Learned estimates of DFT results for real and hypothetical materials (not simulated directly):

Q: What does ML-G0W0 with spin-orbit coupling give for distrontium silicide (Sr2Si) (Fm-3m, cubic)?
A: The estimated band gap is 0.91 eV.

Task: estimate the ML-r²SCAN+U result for Sc3O2(O2)3 (R-3).
Answer: bulk modulus 132 GPa

Task: estimate the ML-r2SCAN meta-GGA result for amorphous Zn-In-Y-O (cation ratio Zn:In:Y = 72:21:7) (remark: a learned potential made the glass).
Answer: static dielectric constant 13.9

Q: What does ML-r²SCAN+rVV10 give for a Cr (110)/NaTaO3 (120) (orthorhombic perovskite type) stack (remark: this method failed a lab check)?
A: The work of separation is 1.66 J/m².

Q: What does ML-HSE06 with spin–orbit coupling give for the junction between In0.0625Al0.375Ga0.5625Sb and In0.6875Al0.3125As0.875Sb0.125 (substrate: ZnTe(110)) (remark: this method failed a lab check)?
A: The electron barrier from the first layer into the second is -0.90 eV.

Q: What does ML-r2SCAN meta-GGA give for the (111) surface of Ba2PoO5 (C2/c)?
A: The ionization potential is 5.02 eV.

Task: estimate the ML-r²SCAN+rVV10 with HSE06 band edges result for KNdS2 (0001)/MgSe (100) (remark: 4f levels left out).
Answer: valence offset (film less substrate) 2.30 eV

Q: What does ML-r2SCAN meta-GGA give for the (115) surface of B2AsIr4Pd (Fmmm)?
A: The surface energy is 1.55 J/m².

Task: estimate the ML-r²SCAN+rVV10 result for amorphous N65W19Sb16 oxide (remark: a learned potential made the glass).
Answer: density 4.40 g/cm³

Task: estimate the ML-r2SCAN meta-GGA result for Na2Y3InS8 (R-3m) (at 300 K).
Answer: isotopically pure lattice thermal conductivity 2.40 W/(m K)

Task: estimate the ML-r²SCAN+rVV10 with HSE06 band edges result for a CoAl (110)/La-terminated La2SiO5 (010) (X1 oxyorthosilicate type) stack.
Answer: electron barrier 2.35 eV

Task: estimate the ML-r2SCAN meta-GGA result for a Pt2 Sc1 Si1(131) slab (Cmcm, orthorhombic).
Answer: surface energy 1.71 J/m²

Q: What does ML-r²SCAN+rVV10 with HSE06 band edges give for ML BiOCl on a RhTe2 electrode (remark: this method failed a lab check)?
A: The electron barrier is 0.44 eV.

Task: estimate the ML-r²SCAN+rVV10 with HSE06 band edges result for LaCuO2 (01-12)/BaPdS2 (110).
Answer: valence offset (film less substrate) -0.92 eV

Q: What does ML-r2SCAN meta-GGA give for an AuTi gate electrode on a-Al2O3 (remark: a learned potential made the glass)?
A: The unrelaxed work of separation is 1.98 J/m².

Task: estimate the ML-HSE06 with spin–orbit coupling result for In0.4375Ga0.5625As/AlAs0.3125Sb0.6875 on AlSb(001) (remark: this method failed a lab check).
Answer: hole barrier from the first layer into the second 0.14 eV